Wherever a method is named below, the value is a machine-learned estimate of what it would give, not a calculation or measurement. Some random noise has been added.

For Rh (111) on O-terminated delafossite-structured PtCoO2 (0001) with Cl impurities at 4.2e14 cm⁻² where the two meet (remark: this method has passed no lab check, and failed one on pairs that react), ML-predicted r²SCAN+rVV10 gives the interfacial work of separation as 0.4 J/m2.
When Co (0001) bonded to rock salt-structured BaO (001) with a sheet density of 1.3e15 C atoms per cm² in between (remark: this method failed a lab check: a work of adhesion's change between two substrates) is treated with ML-predicted r²SCAN+rVV10, the relaxed separation work (lower of the values for leaving the impurity on the film or on the substrate) is 1.4 J/m2.
Evaluating the film-substrate work of separation (including relaxation, with the impurity remaining on the surface where it is more stable) for Rh (111) bonded to β-NaFeO2-structured LiGaO2 (010) with Si impurities at 1.0e15 cm⁻² in between (remark: not checked against measurements) with ML-predicted r²SCAN gives about 1.0 J/m2.
What does ML-predicted HSE06 give for the binding energy Eb for neutral defects (isolated defects minus complex) of an interstitial niobium atom neighboring an interstitial titanium atom (Nb_i–Ti_i) in cuprite dicopper oxide? 0.94 eV.
This section concerns the C_i defect at the interface that Ge (001) forms with LaSi (remark: an idealized interface), whose segregation energy (best interface site versus semiconductor bulk, negative values favour pile-up) in ML-predicted r²SCAN is -3.2 eV.
The predicted work of separation for an overlayer of Cr (110) on Ti-terminated Mn5Si3-structured Ti5Si3 (0001) with B at a dose of 2.8e14 cm^-2 at the buried interface (remark: this method has passed no lab check, and failed one on pairs that react), using ML-predicted r²SCAN+rVV10, is 2.84 J/m2.
Within ML-predicted r²SCAN, the interfacial segregation energy (energy at the preferred interface site, taking the semiconductor interior as zero) for an interface between YZn (relaxed from COD 1541248) and Si (110) containing the Li_i defect (remark: an idealized interface) comes to -0.2 eV.
Result for a pair made of an arsenic dopant on an oxygen site and a nickel dopant on a magnesium site (As(O)–Ni(Mg)) in B1 MgO, ML-predicted HSE06 level, complex binding energy for neutral pair from neutral constituents (positive means attraction): 5.2 eV.
The ML-predicted HSE06 prediction for the binding energy (positive if they attract) (between neutral defects) of Br at the C position adjacent to S at the C position in 3C-SiC (F-43m) is 0.6 eV.
The ML-predicted HSE06 result for the pairing energy (neutral defects, positive if bound) of the vacancy-silver pair (V$_\text{Cu}$–Ag$_\text{i}$) in cuprite (dicopper oxide) is about 2.92 eV.
The ML-predicted r²SCAN number for the film-substrate work of separation (including relaxation, with the impurity remaining on the surface where it is more stable) of the Cd (0001)/B-terminated aluminium diboride-structured ZrB2 (0001) junction incorporating 13.5 atoms/nm² of H (remark: not checked against measurements) is 0.04 J/m2.
Q: What is the ML-predicted HSE06 binding energy of the complex (neutral defects, energy released on pairing) for the (Li(Si) + Crᵢ) complex in sinoite (Si₂N₂O)? A: about 7.6 eV.
With ML-predicted HSE06, the trap binding energy (last interstitial only, all species neutral, positive if trapped) for a monovacancy with two Mg substituted in its first shell in diamond-cubic Ge after capturing Fe at an interstitial site is about 2.3 eV.
For a single B atom replacing Ge at the interface between a-Ho0.7Si0.3O1.41N0.16 and Ge (001) (remark: an idealized interface; a learned potential made the glass), the interface segregation energy (referenced to the dopant inside the semiconductor, negative if the best interface site attracts it) expected from ML-predicted r²SCAN is -2.05 eV.
